Estimates, from a fitted model

ML-estimated bulk modulus [gigapascals]:
Na2Mn(TiO3)2 | 115
ErMn7O12 | 180
La3InBi2S9 | 57
Nb0.88Mo0.12 (Im-3m) | 178
PtTe3O8 | 64
GeRuS | 149
TbPbCl5 | 31.6
NiO0.25Se0.75 | 102
Ru0.29Pt0.71 | 289
ZrSc2ZnNi2Pd4 | 137
Si5O4 | 64
CaAg2P2 | 72
Se4O9 | 24.9
Ca5P3H0.01O12.025F0.99 (P63/m) | 95
Pr6Sn3C2Br16 | 29.1
Li4EuVP2O11 | 86
Mn7Ga | 110
Ba4SrGe2N6 (Fddd) | 73
F18Mn2SrZr3 | 54
LiSc0.99Bi0.01SiO4 | 126
Co3S | 164
Li4Lu2P8SO28 | 59
La1.85Sm0.15C2.949 | 92
Sr4Nd3Hf3Nb3O22 | 131